Properties predicted by machine learning for real and hypothetical materials (not simulated directly):

An As vacancy defect in C7H10Al3FNO12As3 (P-1, triclinic) was studied in ML-HSE06 (remark: further charges may be stable), where its acceptor level (-1/0) above Ev equals 3.55 eV.
Within ML-r²SCAN+rVV10, Na8Ni4Te7Se (I212121) (at 300 K) is found to have a κL (isotopically pure) of 0.67 W/mK.
Mg at the Ga position in ordered AgIn0.5Ga0.5S2 (I-4, tetragonal) was studied in ML-r²SCAN with HSE06 band edges (remark: further charges may be stable), where its acceptor level (-1/0) above Ev equals 0.12 eV.
amorphous Zn54In27Au19 oxide was studied in ML-r²SCAN+rVV10 (remark: a learned potential made the glass), where its elastic modulus (E) equals 87 GPa.
Within ML-r2SCAN, largely disordered NiTa on top of Al2O3 (remark: a learned potential made the glass) is found to have an unrelaxed W_sep of 3.26 J m⁻².
Li on Mg's site in BaMg2P2 (P-3m1) was studied in ML-r²SCAN+rVV10 with HSE06 band edges (remark: further charges may be stable), where its acceptor level (-1/0) above Ev equals 0.16 eV.
Within ML-r2SCAN, RuIn2Sn (Cmcm, orthorhombic) is found to have a G of 40.1 GPa.
Ti9Al3Ag3Ru (P4/mmm, tetragonal) was studied in ML-r2SCAN, where its predicted bandgap energy equals 0.00 eV.